A fitted model's guesses for possibly hypothetical materials (not calculations):

ML-r²SCAN + SOC run on C₃H₆IScN₂ (P2₁/c, monoclinic) finished: spin-splitting strength α in the conduction band = 0.000 eV Å
ML-r²SCAN + SOC run on CsAuP₃ (C2/m, monoclinic) finished: spin-splitting strength α in the conduction band = 0.000 eV Å
ML-r²SCAN + SOC run on Hg(SH)F (P-1) finished: spin-splitting strength α in the conduction band = 0.000 eV Å
ML-r²SCAN + SOC run on SrTiN₂ (P2₁/c, monoclinic) finished: spin-splitting strength α in the conduction band = 0.000 eV Å